Values estimated by a neural network for known or invented materials

[ML-r²SCAN] triclinic FeBa4Te2O12 in #1: formation enthalpy = -2.2 eV atom⁻¹
[ML-HSE06] SrAlSiO4·H2O in Pna21: ε∞ = 2.6